# Output of a DFT surrogate for materials that may not exist

Calculations on Ga15MnAs15Te in Pca21, No. 29 with ML-r2SCAN+rVV10 yield an electron band mass of 0.097 m0.

With ML-r2SCAN+rVV10, we obtain for the Zn(10-10)–SnS2 monolayer interface an unrelaxed work of separation W_sep of 0.54 J m-2.

Calculations on Bi2LuO4Br in P4/mmm, No. 123 with ML-r²SCAN yield a clamped-ion permittivity ε_∞ computed with the r2SCAN functional of 5.37.

With ML-r²SCAN, we obtain for a Zr3Si/a-HfSiO4 gate stack (remark: a learned potential made the glass) an unrelaxed work of separation of 2.36 J m-2.

With ML-r²SCAN, we obtain for ErAgTe2 (erbium silver telluride) in P-421m, No. 113 (remark: 4f levels left out) an estimated energy gap of 1.13 eV.

Calculations on Na4GeSe4 in P-421c, No. 114 (temperature: 300 K) with ML-r²SCAN yield a κ_lat without phonon-isotope scattering of 0.72 W/(m·K).

Calculations on the Hf2Cu–3C-SiC(110) interface with ML-r2SCAN with HSE06 band edges (remark: this method failed a lab check) yield an electron barrier height of 0.38 eV.

Calculations on a dilute Bi solute in Pd in Fm-3m with ML-r²SCAN yield a solution energy relative to the elemental solute of -0.96 eV.